KNbO3/BiGa0.25Sc0.75O3 on PrScO3(001) / an ML model of a dielectric-dependent hybrid + spin-orbit coupling (remark: this method failed a lab check) / electron barrier from the first layer into the second 1.19 eV
PbHfO3/LaAlO3 on SrTiO3(001) / an ML model of a dielectric-dependent hybrid + spin-orbit coupling (remark: this method failed a lab check) / electron barrier from the first layer into the second 1.47 eV
LaAl0.25Y0.75O3/Sr0.5Ca0.5HfO3 on NdScO3(001) / an ML model of a dielectric-dependent hybrid + spin-orbit coupling (remark: this method failed a lab check) / electron barrier from the first layer into the second -0.80 eV
KNbO3–BaxSr1−xTiO3 (x = 0.5) heterointerface, pseudomorphic on KTaO3(001) / an ML model of a dielectric-dependent hybrid + spin-orbit coupling (remark: this method failed a lab check) / electron barrier from the first layer into the second 0.53 eV